Machine-learning estimates, not calculations

Formula; Method; Remark; Work of separation [J/m²]
LiRhO2(0001) [R-3m] covered by W2C(010) [Pbcn]; surrogate r2SCAN+rVV10; this method failed a lab check: work of separation; 1.62
Pb(111) on TaN-ended Ta2N(−12−11) (ε-Fe2N structure); surrogate r2SCAN+rVV10; this method has passed no lab check, and failed one on pairs that react; 1.91
NdGaO3(110) [Pnma] covered by Ir3Si(101) [I4/mcm]; surrogate r2SCAN+rVV10; this method failed a lab check: work of separation; 1.9
Pt(110) [Fm-3m] covered by Co2MnSi(111) [Fm-3m]; surrogate r2SCAN+rVV10; -; 5.05
P63/mmc TiSe(10-10) on Fm-3m ThN(100); surrogate r2SCAN+rVV10; -; 1.19
Cmcm ScGe(111) on Pnma MoO3(100); surrogate r2SCAN+rVV10; this method failed a lab check: work of separation; 1.7
Pm-3m YbIn(110) on Fm-3m PbSe(110); surrogate r2SCAN+rVV10; this method failed a lab check: work of separation; 1.23
IrSi(011) [Pnma] covered by YRh2(100) [Fd-3m]; surrogate r2SCAN+rVV10; -; 3.89